Surrogate-model predictions

Compound & Case & Method & Remark & (2+/1+) CTL above the VBM [eV] \\
\hline
baddeleyite-type HfO$_2$ & B-for-Hf substitution next to Na at an interstitial site (B$_{Hf}$–Na$_{i}$) & ML-HSE06 & shallow levels aren't counted & 0.36 \\